Rough figures, taken from calculations and perturbed at random

| compound | system | theory | complex binding energy for Fermi energy at mid-gap (positive means attraction) [eV] |
|---|---|---|---|
| zircon-type HfSiO4 | V(O)-V(O) associate | approximate HSE | 0.7 |